Bi<sub>2</sub>Rh<sub>4</sub>O<sub>9</sub> (100) surface (space group Pbam), from the bulk band edges / ML-HSE06 hybrid DFT / ionization potential: 4.50 eV
Bi6Li2ThO8Br8 (space group I4/mmm) / ML-HSE06+D3 / estimated band gap: 2.56 eV
Sb<sub>2</sub>S<sub>3</sub> (space group P-4) / ML-r2SCAN+D4 / bulk modulus: 14.8 GPa
1L MoSSe (Se side down) on an AuAl<sub>2</sub>(111) electrode / ML-r2SCAN+rVV10 with HSE06 band edges (remark: this method failed a lab check) / electron barrier: 0.73 eV
Cu<sub>2</sub>Sb contact on ZnO(10-10) / ML-r2SCAN with HSE06 band edges (remark: this method failed a lab check) / electron barrier: 0.08 eV
VMnSi<sub>4</sub> (space group P6<sub>4</sub>22) / ML-r2SCAN meta-GGA / electron effective mass: 1.32 m_e
AlPSe<sub>3</sub>S (space group P-1), at 300 K / ML-r2SCAN+rVV10 / isotopically pure lattice thermal conductivity: 3.12 W/(m K)
AlTi3C4 (space group Pm-3m), Al and Ti on each other's sites, charge: 0 / ML-r2SCAN meta-GGA / energy to exchange two nearby atoms: -0.18 eV
Ba<sub>2</sub>SrWO<sub>6</sub> (space group R-3) / ML-r2SCAN meta-GGA / electronic permittivity by r2SCAN: 4.11
Cr<sub>2</sub>AlC(0001) (P6<sub>3</sub>/mmc)/BaSiF<sub>6</sub>(10-10) (R-3m) Schottky contact / ML-r2SCAN+rVV10 with HSE06 band edges (remark: this method failed a lab check) / electron barrier: 3.30 eV
Sc (space group I-43m), dilute Ga impurity / ML-r2SCAN meta-GGA / heat of solution from its element: -1.26 eV
Ti7B12 (space group Immm) / ML-r2SCAN meta-GGA / plasma frequency: 3.82 eV
SrZnGe (11-22) surface (space group P-6m2) / ML-r2SCAN meta-GGA / work function: 3.34 eV
Cd<sub>2</sub>In<sub>4</sub>Te<sub>7</sub>Se (space group I-42m) / ML-r2SCAN and r2SCAN+rVV10 / static dielectric constant: 11.7
Ba<sub>4</sub>Sb<sub>2</sub>O<sub>9</sub> (space group P2<sub>1</sub>/c) / ML-r2SCAN meta-GGA / electronic permittivity by r2SCAN: 3.69
non-crystalline TiO<sub>2</sub>–Al<sub>2</sub>O<sub>3</sub>–SiO<sub>2</sub> (52.7 mol% TiO<sub>2</sub>, 19.8 mol% Al<sub>2</sub>O<sub>3</sub>, 27.5 mol% SiO<sub>2</sub>) / ML-r2SCAN+rVV10 (remark: a learned potential made the glass) / density: 3.22 g/cm³
Sb<sub>2</sub>Te<sub>2</sub>O (space group R-3m), Sb vacancy (V<sub>Sb</sub>) diffusion, ion charge: 3, path: the easiest / ML-HSE06 on a learned potential's paths / migration barrier: 0.97 eV
TaAl<sub>3</sub> contact on Si(110), with Zr segregation / ML-r2SCAN meta-GGA / interface energy: 0.72 J/m²
NiPd11Zn4 (space group Cc) / ML-r2SCAN meta-GGA / estimated band gap: 0.00 eV
Li4CaSi2S2 (space group P-3m1), neutral S vacancy, S-rich / ML-r2SCAN meta-GGA / formation energy: 5.22 eV
C<sub>49</sub>-TiSi<sub>2</sub> contact on AlAs(110) / ML-r2SCAN meta-GGA / interface energy: 1.25 J/m²
TlInO<sub>3</sub> (space group R-3) / ML-HSEsol (remark: without LO-TO splitting) / highest zone-center phonon: 583 cm-1
NbZn<sub>3</sub> contact on CdSe(10-10) / ML-r2SCAN meta-GGA / interface energy: 0.81 J/m²
Sr3GaN3 (space group P63/m), (0001) surface / ML-r2SCAN meta-GGA / ionization potential: 3.66 eV
CuTi<sub>3</sub>O<sub>8</sub> (space group P2<sub>1</sub>/c) / ML-r2SCAN meta-GGA / electronic permittivity: 10.5
Fe<sub>2</sub>CuGe<sub>2</sub> contact on β-Ga<sub>2</sub>O<sub>3</sub>(010) / ML-r2SCAN meta-GGA / interface energy: 1.98 J/m²
Cs<sub>3</sub>PCl<sub>7</sub> (space group P4/mbm), Cs vacancy (V<sub>Cs</sub>) diffusion, ion charge: 1, path: the easiest / ML-HSE06 on a learned potential's paths / migration barrier: 0.47 eV
junction between BaSnO<sub>3</sub> and SrZrO<sub>3</sub>, coherently strained to (001)-oriented BaTiO<sub>3</sub> / an ML model of a dielectric-dependent hybrid with spin–orbit coupling (remark: this method failed a lab check) / hole barrier from the first layer into the second: -0.17 eV
junction between SrHf<sub>x</sub>Sn<sub>1−x</sub>O<sub>3</sub> (x = 0.75) and La<sub>x</sub>Y<sub>1−x</sub>ScO<sub>3</sub> (x = 0.5), coherently strained to (001)-oriented BaTiO<sub>3</sub> / an ML model of a dielectric-dependent hybrid with spin–orbit coupling (remark: this method failed a lab check) / hole barrier from the first layer into the second: -0.66 eV
Ta<sub>2</sub>O<sub>5</sub> (131) surface (space group Cmcm) / an ML model of the study of adsorption in HSE06+D4 (starting from r2SCAN's structures) / adsorption energy of OH by HSE06+D4: 1.62 eV
Pt3In on AlN(0001) / ML-r2SCAN with HSE06 band edges (remark: this method failed a lab check) / electron barrier: 3.18 eV
Al(100) (Fm-3m)/MgF<sub>2</sub>(100) (P4<sub>2</sub>/mnm) Schottky contact / ML-r2SCAN+rVV10 with HSE06 band edges (remark: this method failed a lab check) / electron barrier: 2.26 eV